Compound & Space group & Case & Theory & Remark & Result \\
\hline
tetragonal K2La2SmAsS7 & I4/mmm & - & ML-DFT-HSE06 & 4f levels left out & predicted energy gap 1.9 eV \\
triclinic La16CuNi7O32 & P-1 & - & ML-r²SCAN+U & - & modulus of rigidity 58 GPa \\
hexagonal Mg3As & P6_3/mmc & - & ML-DFT-PBEsol & - & enthalpy of formation -0.2 eV atom⁻¹ \\
face-centered cubic zinc metal & - & Sb at infinite dilution & ML-DFT-r2SCAN & - & solution energy E_sol (elemental solute reference) 1.0 eV \\